Surrogate-model predictions

Nb$_3$B$_4$(001) with a MgPd(100) overlayer by ML-estimated r2SCAN+rVV10 => work of separation 4.68 J/m²
Pm-3m FeCo(110) on Cmcm NiB(111) by ML-estimated r2SCAN+rVV10 => work of separation 4.56 J/m²
Cu(111) on Sc-ended ScB2(11−21) (aluminium diboride structure) by ML-estimated r2SCAN+rVV10 (remark: this method has passed no lab check, and failed one on pairs that react) => work of separation 2.43 J/m²
KMgF$_3$(100) with a Ca$_4$As$_2$O(001) overlayer by ML-estimated r2SCAN+rVV10 => work of separation 0.63 J/m²
Ir$_3$Si$_4$(100) with a Tc(10$\bar{1}$0) overlayer by ML-estimated r2SCAN+rVV10 => work of separation 4.22 J/m²
NbSe$_2$(0001) with a PrHg(111) overlayer by ML-estimated r2SCAN+rVV10 => work of separation 1.79 J/m²
SnF$_4$(001) with a cubic GaN(110) overlayer by ML-estimated r2SCAN+rVV10 => work of separation 0.39 J/m²
TaS$_3$(10$\bar{1}$) with a Mo$_3$Si(100) overlayer by ML-estimated r2SCAN+rVV10 => work of separation 2.31 J/m²
Si(111) with a Hf$_2$S(0001) overlayer by ML-estimated r2SCAN+rVV10 (remark: this method failed a lab check: work of separation) => work of separation 3.65 J/m²
BaNiF$_6$(11$\bar{2}$0) with a BaMg$_2$P$_2$(10$\bar{1}$1) overlayer by ML-estimated r2SCAN+rVV10 => work of separation 2.18 J/m²
Ti$_2$Se(100) with a Ni(100) overlayer by ML-estimated r2SCAN+rVV10 => work of separation 4.29 J/m²
TiAl(101)/Ti-terminated Ti$_2$GaC(0001) (211 MAX type) interface by ML-estimated r2SCAN+rVV10 (remark: this method has passed no lab check, and failed one on pairs that react) => work of separation 4.03 J/m²